Estimated by a model fitted to DFT

Crystal & Theory & Remark & W_sep [J m-2] \\
\hline
C40 NbGe2(0001)/rhombohedral GaF3(0001) & surrogate r2SCAN+rVV10 & this method failed a lab check: work of separation & 1.58 \\
I41/amd Sn(100) on I4/mmm In(101) & surrogate r2SCAN+rVV10 & - & 1.04 \\